According to ML-DFT (r2SCAN), Ba₃La₂MoO₉ in P3̄m1 (remark: without LO-TO splitting) has a maximum zone-center phonon frequency (no LO-TO splitting) of 779 cm⁻¹. According to ML-hybrid DFT (HSE06), Ba5V3O12Cl in P-1 has an optical permittivity ε_opt of 3.24. At the ML-HSE06+D3 level, In(SO₄)(OH) in P2₁/c shows an estimated band gap of 5.49 eV. According to ML-r2SCAN+rVV10, SnHfSe in Pca2₁ has a G-modulus of 54 GPa. At the ML-r2SCAN with HSE06 band edges level, the PtSb–Si(001) interface, with interfacial Cl (remark: this method failed a lab check) shows a Schottky barrier height for electrons of 0.66 eV. According to ML-DFT (r2SCAN), NiTeO₄ in Cc has a static dielectric constant ε_0 of 11.0. According to ML-DFT (r2SCAN), CrSb₃₁O₁₅N₃₃ in P1 has a G-modulus of 29.6 GPa. According to ML-hybrid DFT (HSE06), Nb₂V₂AsNO₁₄ in P1 has an estimated band gap of 3.21 eV. According to ML-r2SCAN+rVV10, the Ti₂InN(0001) [P6₃/mmc]/SrHCl(001) [P4/nmm] interface (remark: this method failed a lab check) has an ideal work of separation (W_sep) of 0.80 J/m². At the ML-DFT (r2SCAN) level, Mg2GeSe2S2 in I-4 shows an average lattice thermal conductivity κ_L at 300 K without isotope scattering (Boltzmann transport equation, r2SCAN) of 6.4 W/(m·K). According to ML-HSE06+SOC, the Al₀.₃₇₅Ga₀.₆₂₅As₀.₆₈₇₅Sb₀.₃₁₂₅/GaAs heterojunction on a (001) GaAs substrate (remark: this method failed a lab check) has a CBO (GaAs relative to Al₀.₃₇₅Ga₀.₆₂₅As₀.₆₈₇₅Sb₀.₃₁₂₅) of -0.33 eV. According to ML-r2SCAN+rVV10, P63/mmc La(0001) on I-42d CuGaS2(110) (remark: this method failed a lab check) has an ideal work of separation (W_sep) of 2.33 J/m². At the ML-DFT (r2SCAN) level, the Rh₄Ag₃Sb (114) surface in I4/mmm shows a vacuum work function of 4.74 eV. According to ML-DFT (r2SCAN), Fe–Hf–H glass (77 at.% Fe, 15 at.% Hf and 8 at.% H, mass density 2.235 g cm⁻³) (remark: a learned potential made the glass) has an ε_s of 14.3. According to ML-DFT (r2SCAN), SmInO₃ in P6₃cm has an average lattice thermal conductivity κ_L at 300 K without isotope scattering (Boltzmann transport equation, r2SCAN) of 12.2 W/(m·K). According to ML-r2SCAN+rVV10 with HSE06 band edges, a TiSi₂(001) [Fddd]/BaCu₂O₂(112) [I4₁/amd] stack (remark: this method failed a lab check) has a Schottky barrier height for electrons of 0.55 eV.